| crystal | space group | system | functional | remark | result |
|---|---|---|---|---|---|
| Y3La4O9 | P21 | - | ML-r2SCAN | - | ε∞ 7.40 |
| EuSi2 on CdSe(10-10) | - | - | ML-r2SCAN | - | interface energy E_int -0.88 J m⁻² |
| InGaMo2O8 | P-3m1 | - | ML-r²SCAN+U and HSE06 | - | static dielectric constant 14.5 |
| amorphous Pd52Si38Ti10 oxide | - | - | ML-r²SCAN+rVV10 | a learned potential made the glass | tensile modulus 65 GPa |
| Zr3Rh2PdZn2B | Amm2 | - | ML-r2SCAN | - | plasma frequency 3.22 eV |
| ScZr3N (110) | Pm-3m | - | ML-r2SCAN | - | surface energy per unit area 1.91 J m⁻² |
| ScAgSnTe4Pd | P1 | neutral vacant tin site (Va_Sn), Sn-rich chemical potentials | ML-r²SCAN+rVV10 | - | energy of formation 1.78 eV |
| In0.75Ga0.25As0.1875P0.8125/Al0.625Ga0.375As0.5Sb0.5 on InP(001) | - | - | ML-HSE06+SOC | this method failed a lab check | valence band offset ΔEv (positive if lower in the second layer) -0.41 eV |